Estimated by a model fitted to DFT

compound, functional, remark, interface separation energy [J m-2]
BaCu2O2(100) with a RbTmO2(0001) overlayer, ML-r2SCAN+rVV10, -, 0.5
I4/mcm Hf2Ge(211) on P6/mmm YGa2(11-20), ML-r2SCAN+rVV10, -, 2.8
YNiSb(100) with a SrTiO3(100) overlayer, ML-r2SCAN+rVV10, -, 1.7
Th2N2Te(101) with a SrAgP(0001) overlayer, ML-r2SCAN+rVV10, -, 1.4
Cu2MgSiS4(010) with a La2BiO2(101) overlayer, ML-r2SCAN+rVV10, this method failed a lab check: work of separation, 0.7
LiO(0001) with a CoPt(101) overlayer, ML-r2SCAN+rVV10, this method failed a lab check: work of separation, 1
KMgF3(100) with a Na2S5(110) overlayer, ML-r2SCAN+rVV10, -, 0.4
Cr2AlC(0001) with a Ni2Si(101) overlayer, ML-r2SCAN+rVV10, -, 4.8